Surrogate-model predictions

Task: estimate the ML-estimated DFT-r2SCAN result for Ca migration by the interstitial mechanism in HfZrO4 (Pc) (ordered ferroelectric, charge +2).
Answer: migration barrier 2.01 eV

Q: What does surrogate DFT-r2SCAN give for S-vacancy-assisted migration of S-site N in S1 Zn1 (F-43m) (zinc-blende, triply positive)?
A: The migration barrier is 1.68 eV.

Task: estimate the surrogate DFT-HSE06 result for O_i migration in As1 Ga1 (F-43m) (zinc-blende, net charge 0).
Answer: migration barrier 2.07 eV

Task: estimate the ML-predicted DFT-r2SCAN result for Si-vacancy-assisted migration of Si-site Mg in Co1 Si2 (Fm-3m) (fluorite-type).
Answer: migration barrier 2.06 eV